Estimated by a model fitted to DFT

The complex formed by a Nb dopant on a Hf site and a Se dopant on an O site in monoclinic HfO2 in No. 14 was studied in surrogate HSE06 hybrid DFT, where its binding energy (positive if they attract) (Nb_Hf(+1) + Se_O(+2) → Nb_Hf–Se_O(+3)) equals -0.22 eV.